According to ML-r2SCAN+U, BaBeNi4V4O16 in I-4c2 has an electron band mass of 10.4 m_0.
At the ML-r2SCAN+rVV10 level, a bilayer of Sr2CuO2Cl2 (remark: this method failed a lab check) shows a work of separation of 0.332 J/m².
According to ML-DFT (r2SCAN), orthorhombic K2Ir3S4 in Fmmm, #69 has a hole effective mass of 1.53 m_0.
According to ML-DFT (r2SCAN), TaGaFe4CuAu12 in F-43m has a predicted band gap of 0.00 eV.
According to ML-r2SCAN with HSE06's shift, Hf0.93Sc0.07O0.922N0.695 glass (remark: a learned potential made the glass; this method failed a lab check) has a predicted optical band gap (Tauc) of 3.34 eV.
At the ML-HSE06 with spin–orbit coupling level, the InGaAs (43.75% In)/ZnTe interface (substrate: InP(001)) (remark: this method failed a lab check) shows a valence band lineup (In0.4375Ga0.5625As measured from ZnTe) of -0.06 eV.
According to ML-DFT (r2SCAN), the (104) face of tetragonal Cu2MnGe in P4/mmm, #123 has a γ_surf of 1.09 J/m².
At the ML-DFT (r2SCAN) level, the (101) face of tetragonal La3SnPd7 in P4/mmm, #123 shows a work function Φ of 3.39 eV.
According to ML-HSE06 with spin–orbit coupling, the InGaAs (62.5% In)/AlAs interface (substrate: Al0.6875Ga0.3125As(001)) (remark: this method failed a lab check) has a conduction band lineup (AlAs measured from In0.625Ga0.375As) of 0.61 eV.
According to ML-r2SCAN+U+rVV10, Ra3Co2SnO6 in Cmcm has a static dielectric constant κ of 17.5.
At the ML model of the study of a defect (r2SCAN, against HSE06's band edges) level, a Ga-for-Ge substitution in orthorhombic CaGeO3 (calcium metagermanate) in Pnma, #62 (remark: further charges may be stable) shows a defect formation energy for a midgap Fermi level, minimized over the allowed atomic chemical potentials of 0.47 eV.
At the ML-DFT (r2SCAN) level, the (010) face of triclinic C7H8N2OS2 in P-1, #2 (from the bulk band edges) shows an ionization energy of 5.34 eV.